Q: What does ML-r2SCAN with hybrid band edges give for amorphous Sr0.6B0.4O0.73N0.31 on Ge (remark: a learned potential made the glass; this method failed a lab check)?
A: The electron barrier is 2.03 eV.

Q: What does ML-r2SCAN with hybrid band edges give for InGaAs2 with an a-Dy2O3 overlayer (remark: a learned potential made the glass; this method failed a lab check; 4f levels left out)?
A: The electron barrier is 2.40 eV.

Q: What does ML-r2SCAN with hybrid band edges give for Si with an a-Lu0.6Al0.4O1.5 overlayer (remark: a learned potential made the glass; this method failed a lab check)?
A: The electron barrier is 1.76 eV.

Q: What does ML-r2SCAN with hybrid band edges give for InAs with an a-Er0.5Mg0.5O0.91N0.23 overlayer (remark: a learned potential made the glass; this method failed a lab check; 4f levels left out)?
A: The electron barrier is 2.59 eV.

Q: What does ML-r2SCAN with hybrid band edges give for 1L-WSe2 with an a-Si0.9Hf0.1O2 overlayer (remark: a learned potential made the glass; this method failed a lab check)?
A: The electron barrier is 2.30 eV.

Q: What does ML-r2SCAN with hybrid band edges give for amorphous Lu0.8Hf0.2O1.6 on Si (remark: a learned potential made the glass; this method failed a lab check)?
A: The electron barrier is 1.70 eV.

Task: estimate the ML-r2SCAN with hybrid band edges result for InAlAs2 with an a-B0.6Nb0.4O1.9 overlayer (remark: a learned potential made the glass; this method failed a lab check).
Answer: electron barrier 0.80 eV

Task: estimate the ML-r2SCAN with hybrid band edges result for amorphous Si0.7Hf0.3O1.71N0.19 on InP (remark: a learned potential made the glass; this method failed a lab check).
Answer: electron barrier 3.73 eV